{"formula": "P42/mnm MoO2(001) on P63mc GaN(0001)B, fit 3", "xc": "ML-r2SCAN+rVV10 with HSE06 band edges", "remark": "this method failed a lab check", "Schottky barrier Φn [eV]": 1.08}
{"formula": "SrY2O4", "sg": "Cmcm", "case": "N on O's site", "xc": "ML-r2SCAN with HSE06 band edges", "remark": "further charges may be stable", "(0/−) acceptor level above the valence band [eV]": 2.14}
{"formula": "CsRb₃AlAg₂Sb₃", "sg": "P1̄, triclinic", "xc": "ML-DFT (r2SCAN)", "remark": "without LO-TO splitting", "highest phonon wavenumber at q = 0 (without LO–TO splitting) [1/cm]": 326}
{"formula": "crystalline ZrCo gate electrode on a-ZrO₂, interfacial oxygen 7 nm⁻²", "xc": "ML-DFT (r2SCAN)", "remark": "a learned potential made the glass", "work of separation with slabs frozen at the interface geometry [J/m²]": 3.58}
{"formula": "Pt", "case": "dilute Ga dopant", "xc": "ML-DFT (r2SCAN)", "E_sol relative to the pure solute element [eV]": -1.84}
{"formula": "Na₄Al₃Ge₃O₁₂Cl sodalite", "xc": "ML-hybrid DFT (HSE06)", "predicted band gap [eV]": 5.89}
{"formula": "Y₁₁GaW₁₂O₄₈", "sg": "P1, triclinic", "xc": "ML-r2SCAN+U", "average electron effective mass [m₀]": 6.8}
{"formula": "SnGaO(BO₃)", "sg": "Pnma, orthorhombic", "case": "at 300 K", "xc": "ML-DFT (r2SCAN)", "monoisotopic lattice thermal conductivity [W m-1 K-1]": 5.1}
{"formula": "SrAs2O6", "sg": "P-3m1", "xc": "ML-DFT (r2SCAN)", "effective mass of a hole (m*h) [m₀]": 4.1}
{"formula": "CuNa₂PS₄", "sg": "P1, triclinic", "case": "at 300 K", "xc": "ML-DFT (r2SCAN)", "monoisotopic lattice thermal conductivity [W m-1 K-1]": 0.75}
{"formula": "La₂MgCBi", "sg": "P4/mmm, tetragonal", "xc": "ML-DFT (r2SCAN)", "resistivity ρ at 300 K [uOhm cm]": 54}
{"formula": "BaGeTeO₆", "sg": "Cm, monoclinic", "case": "temperature: 300", "xc": "ML-DFT (r2SCAN)", "isotope-pure κph at T = 300 K, averaged over directions (BTE, r2SCAN) [W m-1 K-1]": 7.0}
{"formula": "a-WO₃–SiO₂–P₂O₅ (61.7 mol% WO₃, 31.9 mol% SiO₂, 6.4 mol% P₂O₅)", "xc": "ML-r2SCAN+rVV10", "remark": "a learned potential made the glass", "mass density ρm [g/cm^3]": 4.29}
{"formula": "TaMn₇Ni₈As₈", "sg": "Pm, monoclinic", "xc": "ML-DFT (r2SCAN)", "predicted band gap [eV]": 0.00}
{"formula": "rhombohedral RbLaO₂ (101̄4) covered by trigonal La₂O₂S (011̄1), fit 2", "xc": "ML-r2SCAN+rVV10 with HSE06 band edges", "valence band step from the substrate to the film [eV]": 0.23}
{"formula": "a-SiO₂–In₂O₃–SrO (41.7 mol% SiO₂, 19 mol% In₂O₃, 39.3 mol% SrO)", "xc": "ML-r2SCAN+rVV10", "remark": "a learned potential made the glass", "mass density ρm [g/cm^3]": 4.55}
{"formula": "ZnHf₂O₅", "sg": "Cmcm, orthorhombic", "case": "(0 0 1) facet", "xc": "ML-DFT (r2SCAN)", "ionization energy [eV]": 6.48}
{"formula": "SnSe", "sg": "Pnma, orthorhombic", "case": "(3 0 1) facet, from the bulk band edges", "xc": "ML-hybrid DFT (HSE06)", "ionization energy [eV]": 4.91}
{"formula": "a-SiO₂-HfO₂ (molar ratio 75:25)", "xc": "ML-DFT (r2SCAN)", "remark": "a learned potential made the glass", "static dielectric constant": 5.80}
{"formula": "NH₄NaLi₂(SO₄)₂", "sg": "C2, monoclinic", "xc": "ML-DFT (r2SCAN)", "bulk modulus B0 [GPa]": 34.1}
{"formula": "Zn₂SnSiN₄", "sg": "Pmn2₁, orthorhombic", "case": "Pd incorporated on the Zn sublattice", "xc": "ML-DD-RSH-CAM", "remark": "further charges may be stable", "(0/−) acceptor level above the valence band [eV]": 2.39}
{"formula": "amorphous Al79Fe21 oxide", "xc": "ML-r2SCAN with HSE06's shift", "remark": "a learned potential made the glass; this method failed a lab check", "predicted optical band gap Eg from the Tauc plot [eV]": 4.25}
{"formula": "FrLiCdSe2", "sg": "I-4m2", "case": "Fr vacancy, in the growth that favours it most", "xc": "ML-r2SCAN with HSE06 band edges", "remark": "further charges may be stable", "E_form (EF at midgap) [eV]": 0.48}
{"formula": "amorphous SiO₂/HfO₂ interface modified by an oxide layer of 75 at.% Be and 25 at.% La on a cation basis", "xc": "ML-DFT (r2SCAN)", "remark": "a learned potential made the glass; this method failed a lab check; the HfO2 is largely crystalline", "Vth shift [V]": -0.168}
{"formula": "Nb₉S₈", "sg": "P1, triclinic", "xc": "ML-r2SCAN+U", "remark": "without LO-TO splitting", "highest phonon wavenumber at q = 0 (without LO–TO splitting) [1/cm]": 401}
{"formula": "SnFeTe₄", "sg": "C2/m, monoclinic", "xc": "ML-r2SCAN+rVV10", "ΔHf [eV/atom]": -0.08}
{"formula": "TiPtAs4", "sg": "P21/c", "xc": "ML-DFT (r2SCAN)", "resistivity ρ at 300 K [uOhm cm]": 61}
{"formula": "Ba₂Au₃As₂", "sg": "P2₁/c, monoclinic", "xc": "ML-r2SCAN+rVV10", "intraband plasma frequency [eV]": 1.75}
{"formula": "Mn", "sg": "P4₁32, cubic", "case": "dilute Cu dopant", "xc": "ML-DFT (r2SCAN)", "E_sol relative to the pure solute element [eV]": 0.01}
{"formula": "Na2Pd7F18", "sg": "P21/c", "case": "(100) surface", "xc": "ML-r2SCAN+rVV10", "surface energy [J/m²]": 0.58}
{"formula": "a-TiO₂-GeO₂ (molar ratio 63:37)", "xc": "ML-r2SCAN+rVV10", "remark": "a learned potential made the glass", "mass density ρm [g/cm^3]": 3.93}
{"formula": "MgFeO(GaO₃)", "sg": "Pnn2, orthorhombic", "xc": "ML-r2SCAN+U", "remark": "without LO-TO splitting", "highest phonon wavenumber at q = 0 (without LO–TO splitting) [1/cm]": 720}